ML-DFT-PBEsol gives Ta5PdO (space group I4mm) a bulk resistivity at room temperature of 30.6 micro-ohm cm. ML-DFT-r2SCAN gives trigonal InRh₃Tm₂ (space group P3̄m1, no. 164) a bulk resistivity at room temperature of 12.9 micro-ohm cm. ML-DFT-r2SCAN gives CoPt2Ge2 (space group P21/m) a bulk resistivity at room temperature of 36.4 micro-ohm cm. ML-DFT-r2SCAN predicts that orthorhombic As₂SSc₃ (space group Immm, no. 71) has a bulk resistivity at room temperature of 16.7 micro-ohm cm.